Machine-learning estimates, not calculations

{"formula": "4H-SiC", "sg": "P63mc", "case": "Te on the C sublattice and one N atom in an interstitial position on neighbouring sites", "xc": "ML-estimated HSE06", "remark": "shallow levels aren't counted", "depth of the +1/-1 level below the CBM [eV]": 0.33}
{"formula": "garnet Y3Al5O12", "case": "interstitial Ni [+1]", "xc": "surrogate r2SCAN", "migration barrier [eV]": 0.52}
{"formula": "monoclinic HfO2", "case": "niobium atom occupying a hafnium site paired with interstitial lithium", "xc": "ML-predicted HSE06", "association energy for Nb_Hf(-1) + Li_i(+1) → Nb_Hf–Li_i(0) [eV]": 0.54}
{"formula": "zinc-blende GaP", "sg": "F-43m", "case": "nearest-neighbor pair of a N_i interstitial and germanium replacing a gallium atom", "xc": "estimated HSE06", "remark": "shallow levels aren't counted", "ε(+1/0) − E_V [eV]": 0.49}
{"formula": "2H-WSe2", "case": "nearest-neighbor pair of Ta replacing a W atom and Na at a W site", "xc": "ML-predicted HSE06", "remark": "shallow levels aren't counted", "position of the 0/-1 level above the VBM [eV]": 0.43}
{"formula": "monoclinic ZrO2", "sg": "P21/c", "case": "S on the O site next to a C interstitial", "xc": "ML-predicted HSE06", "binding energy (positive if they attract) (between neutral defects) [eV]": 0.59}
{"formula": "germanium", "case": "nearest-neighbor pair of Te replacing a Ge atom and N substituting for Ge", "xc": "estimated HSE06", "binding energy (positive if they attract) (between neutral defects) [eV]": 2.14}
{"formula": "wurtzite GaN", "case": "Ga_i-Na_i pair", "xc": "surrogate HSE06", "remark": "shallow levels aren't counted", "charge transition level (+2/0) below the conduction band minimum [eV]": 0.23}
{"formula": "alpha-quartz SiO2", "sg": "P3221", "case": "complex of Ge substituting for Si and Sb at a Si site", "xc": "ML-predicted HSE06", "binding energy when E_F lies at mid-gap [eV]": -0.01}
{"formula": "β-Ga2O3", "sg": "C2/m", "case": "1NN complex of interstitial O with an extra Li atom between lattice sites", "xc": "estimated HSE06", "binding energy (positive if they attract) (between neutral defects) [eV]": 1.56}
{"formula": "silicon", "case": "Sb_Si-K_i complex", "xc": "ML-HSE06", "binding energy when E_F lies at the valence band's top [eV]": -0.35}
{"formula": "h-BN", "sg": "P63/mmc", "case": "substitutional Sr on the B sublattice beside an O_N substitution", "xc": "ML-estimated HSE06", "remark": "shallow levels aren't counted", "+1/0 transition level relative to the CBM (downward) [eV]": 4.47}
{"formula": "CaF2", "sg": "Fm-3m", "case": "complex of O on the F site and an extra, interstitial C atom", "xc": "surrogate HSE06", "remark": "shallow levels aren't counted", "transition level above valence band (+1/0) [eV]": 5.08}
{"formula": "InGaZnO4", "sg": "P2/m", "case": "complex of beryllium substituting for gallium and lithium replacing a zinc atom, an ordered alloy", "xc": "ML-predicted HSE06", "remark": "shallow levels aren't counted", "E(0/-1) − E_VBM [eV]": 0.83}
{"formula": "alpha-Al2O3", "sg": "R-3c", "case": "Se on O's site next to a vacancy of Al", "xc": "ML-predicted HSE06", "binding energy associated with Se_O(+2) + v_Al(+2) → Se_O–v_Al(+4) [eV]": 5.48}
{"formula": "bulk 2H-MoS2", "case": "B on Mo's site next to Re on Mo's site", "xc": "surrogate HSE06", "binding energy with the Fermi level at mid-gap [eV]": 0.88}